Machine-learning estimates, not calculations

[ML-r2SCAN+rVV10] Fm-3m Ag(111) on Pm-3m LaCd(111): work of separation = 2.06 J/m^2
[ML-r2SCAN+rVV10] rhombohedral KDyS2(10-11) on orthorhombic GeSe(100): work of separation = 0.36 J/m^2
[ML-r2SCAN+rVV10] enargite Cu3AsS4(010) on orthorhombic AgCu2PS4(010): work of separation = 0.7 J/m^2
[ML-r2SCAN+rVV10] hexagonal HfB2(0001) on hexagonal MoTe2(0001) (remark: this method failed a lab check: work of separation): work of separation = 2.01 J/m^2
[ML-r2SCAN+rVV10] P4/nmm LaOF(101) on Fm-3m Mg2Sn(111): work of separation = 0.9 J/m^2
[ML-r2SCAN+rVV10] I4/mcm Nb5Si3(100) on Fm-3m KBr(100) (remark: this method failed a lab check: work of separation): work of separation = 0.69 J/m^2
[ML-r2SCAN+rVV10] cubic Cu3Au(111) on rocksaline MgMoN2(10-10) (remark: this method failed a lab check: work of separation): work of separation = 1.69 J/m^2
[ML-r2SCAN+rVV10] hexagonal Ti3Se4(10-10) on half-Heusler NbFeSb(110) (remark: this method failed a lab check: work of separation): work of separation = 1.55 J/m^2
[ML-r2SCAN+rVV10] cubic RhSi(100) on cubic RuSi(100) (remark: this method failed a lab check: work of separation): work of separation = 3.66 J/m^2
[ML-r2SCAN+rVV10] monoclinic Cu2SiS3(010) on tetragonal PtS(101): work of separation = 0.75 J/m^2
[ML-r2SCAN+rVV10] MoN(10−10) covered by Mg(0001) (remark: this method has passed no lab check, and failed one on pairs that react): work of separation = 1.98 J/m^2
[ML-r2SCAN+rVV10] MgO(110) covered by Ni(001) (remark: this method failed a lab check: a work of adhesion's change between two substrates): work of separation = 2.36 J/m^2
[ML-r2SCAN+rVV10] cubic ScPt(110) on trirutile MgTa2O6(101) (remark: this method failed a lab check: work of separation): work of separation = 1.41 J/m^2
[ML-r2SCAN+rVV10] fcc Ac(111) on hexagonal In2Se3(10-10) (remark: this method failed a lab check: work of separation): work of separation = 2.04 J/m^2
[ML-r2SCAN+rVV10] cubic Mo3Ga(110) on cubic Sc2O3(110) (remark: this method failed a lab check: work of separation): work of separation = 2.02 J/m^2
[ML-r2SCAN+rVV10] tetragonal TiH2(101) on orthorhombic NiSi(011): work of separation = 2.37 J/m^2
[ML-r2SCAN+rVV10] cubic Nb3Sn(110) on anti-ThCr2Si2-type La2BiO2(101): work of separation = 2.42 J/m^2
[ML-r2SCAN+rVV10] cubic Ir(100) on cubic LaZn(110): work of separation = 4.55 J/m^2
[ML-r2SCAN+rVV10] TiAl-terminated Ti3AlC(111) covered by Pt(111) (remark: this method has passed no lab check, and failed one on pairs that react): work of separation = 5.94 J/m^2
[ML-r2SCAN+rVV10] Pm-3m YZn(111) on P63/mmc Na3As(0001) (remark: this method failed a lab check: work of separation): work of separation = 1.54 J/m^2
[ML-r2SCAN+rVV10] cubic Laves phase YNi2(111) on cubic LaP(100) (remark: this method failed a lab check: work of separation): work of separation = 2.13 J/m^2
[ML-r2SCAN+rVV10] monoclinic Pt3Si(11-1) on cubic TiRu(100): work of separation = 5.05 J/m^2
[ML-r2SCAN+rVV10] cubic YB12(110) on tetragonal Pd4S(100): work of separation = 3.62 J/m^2
[ML-r2SCAN+rVV10] Fm-3m LaH2(111) on P63/mmc ScTe(10-10): work of separation = 0.92 J/m^2